Machine-learning estimates, not calculations

estimated r²SCAN predicts that platinum hopping between interstitial positions in hexagonal Si3N4 (silicon nitride) (P6_3/m, #176) (β-phase, doubly positive) has a migration barrier of 0.68 eV.
ML-estimated r²SCAN predicts that Zr migration by the vacancy mechanism in GaN (P63mc) (wurtzite, on Ga's site, paired with a vacancy of Ga, charge -2) has a migration barrier of 2.38 eV.
surrogate HSE predicts that the iodine–vacancy pair moving on the carbon sublattice in cubic SiC (silicon carbide) (F-43m, #216) (3C, singly positive) has a migration barrier of 5.77 eV.
estimated r²SCAN predicts that zirconium hopping between interstitial positions in cubic GaP (gallium phosphide) (F-43m, #216) (zinc-blende, doubly positive) has a migration barrier of 1.74 eV.
ML-predicted r²SCAN gives copper hopping between interstitial positions in hexagonal WSe2 (tungsten diselenide) (P6_3/mmc, #194) (bulk 2H, doubly positive) a migration barrier of 0.85 eV.
ML-HSE predicts that Mn migration by the interstitial mechanism in TiO2 (I41/amd) (anatase, charge +2) has a migration barrier of 0.86 eV.
ML-predicted HSE gives nitrogen hopping between interstitial positions in orthorhombic HfO2 (hafnia) (Pca2_1, #29) (polar orthorhombic, triply positive) a migration barrier of 0.97 eV.
ML-predicted r²SCAN predicts that tellurium hopping between interstitial positions in hexagonal AlN (aluminum nitride) (P6_3mc, #186) (wurtzite, net charge 0) has a migration barrier of 1.39 eV.
ML-predicted HSE predicts that molybdenum hopping between interstitial positions in hexagonal BeO (beryllium oxide) (P6_3mc, #186) (wurtzite, singly positive) has a migration barrier of 2.06 eV.
estimated HSE predicts that the manganese–vacancy pair moving on the zinc sublattice in cubic ZnSe (zinc selenide) (F-43m, #216) (zinc-blende, net charge 0) has a migration barrier of 1.54 eV.
ML-estimated r²SCAN gives nitrogen hopping between interstitial positions in orthorhombic YF3 (yttrium fluoride) (Pnma, #62) (orthorhombic, triply positive) a migration barrier of 0.91 eV.
ML-predicted r²SCAN predicts that the copper–vacancy pair moving on the calcium sublattice in cubic CaF2 (calcium fluoride) (Fm-3m, #225) (fluorite-type, triply negative) has a migration barrier of 1.62 eV.
ML-predicted r²SCAN gives the potassium–vacancy pair moving on the ruthenium sublattice in hexagonal Ru (ruthenium) (P6_3/mmc, #194) (hcp) a migration barrier of 2.6 eV.
ML-HSE predicts that chromium hopping between interstitial positions in hexagonal BN (boron nitride) (P6_3/mmc, #194) (hexagonal, net charge 0) has a migration barrier of 0.22 eV.
ML-r²SCAN predicts that Br migration by the vacancy mechanism in GeO2 (P42/mnm) (rutile, on O's site, paired with a vacancy of O, charge +3) has a migration barrier of 2.88 eV.
ML-estimated r²SCAN gives nitrogen hopping between interstitial positions in cubic Y3Al5O12 (YAG) (Ia-3d, #230) (garnet, singly positive) a migration barrier of 1.14 eV.